Surrogate-model predictions

Crystal; Method; Remark; Work of separation (WoS) [J m⁻²]
orthorhombic FeSi2(110) on trigonal Tm2O2S(0001); ML-estimated r2SCAN+rVV10; -; 1.82
orthorhombic Pd2B(010) on tetragonal HfSiO4(110); ML-estimated r2SCAN+rVV10; this method failed a lab check: work of separation; 1.11
Pca21 CoAsS(010) on I4/mmm Sr3Ti2O7(001); ML-estimated r2SCAN+rVV10; -; 0.69
Pmmn Cu3Ge(001) on Pnma Sr3SiO(010); ML-estimated r2SCAN+rVV10; this method failed a lab check: work of separation; 1.29
cubic ScPt3(110) on cubic GaP(110); ML-estimated r2SCAN+rVV10; this method failed a lab check: work of separation; 2.98
cubic VH2(111) on W(111) (Im-3m); ML-estimated r2SCAN+rVV10; -; 3.64
cubic Pd3Sn(110) on monoclinic Nb2Se(100); ML-estimated r2SCAN+rVV10; -; 2.55
orthorhombic Y3TaO7(010) on cubic BN(100); ML-estimated r2SCAN+rVV10; -; 2.8
P63/mmc V2AlC(0001) on Fdd2 PtF4(100); ML-estimated r2SCAN+rVV10; this method failed a lab check: work of separation; 5.06
R-3m PtCoO2(01-12) on Pm-3m YbIn(110); ML-estimated r2SCAN+rVV10; -; 2.53
orthorhombic Cs2S3(110) on rhombohedral NaLuS2(10-14); ML-estimated r2SCAN+rVV10; -; 0.4
cubic VTc(111) on cubic YMg(110); ML-estimated r2SCAN+rVV10; -; 3.3
hexagonal Hf5Si3(0001) on orthorhombic NiGe(101); ML-estimated r2SCAN+rVV10; -; 3.72
trigonal ZrSe2(0001) on tetragonal BaO2(001); ML-estimated r2SCAN+rVV10; -; 0.41
cubic PdAs2(100) on monoclinic CuAl(001); ML-estimated r2SCAN+rVV10; -; 1.9
P63mc ZnO(10-10) on P2/c InNbO4(010); ML-estimated r2SCAN+rVV10; -; 1.78